Estimates, from a fitted model

Table. ML-estimated index of refraction.
Li3TbB2O6 (P21/c, no. 14) 1.69
Sm3Rh5O12 2.65
EuCl6O10 1.75
TmAlO3 1.94
RbLaNb2Se7 (P4/mmm, no. 123) 3.17
Li2MgAg8Ge3O12 2.07
NaAl0.7In0.3H2CO5 1.57
K2Ca2Se3O12 1.58